A fitted model's guesses for possibly hypothetical materials (not first-principles results).

an ML model of a learned potential run on amorphous Ge33Ga8Se59 finished: density ρ = 4.5 g/cm³